Estimates, from a fitted model

Columns: ML-estimated band gap [eV]; ML-estimated volume per atom [Å³]
Si₀.₈₅Ge₀.₁₅C: 2.85 10.56
Ga₀.₁H₃N₀.₉: 6.06 8.38
Na₃AsSe₄: 2.06 25.3
Bi1.58Sb0.42Te2S: 0.27 31.0
Ga3AlCrTe7 [P63]: 0.92 30.2
AsO₀.₇S₀.₃Br: 2.75 24.2
RbSm1.96In0.04Ag3Se5: 1.68 26.1
Hg0.2Zn0.8S: 2.49 20.8
SnTe₀.₀₆Se₀.₉₄ [No. 62]: 0.82 27.2
CdHg₂Te₃: 0.24 33.7
BiLuOTe2: 0.45 25.7
K₃Sn₂Cl₇: 3.56 29.8
NaYTe₃O₈: 3.83 16.03
Sr₈.₀₀₇Sn₁.₄₅₀₅Si₀.₅₉₂₅In₇.₉₄₉S₂₄: 2.74 25.1
Mn0.08TePb0.92: 0.40 32.6
Dy₂Se₃ [No. 62]: 1.91 24.4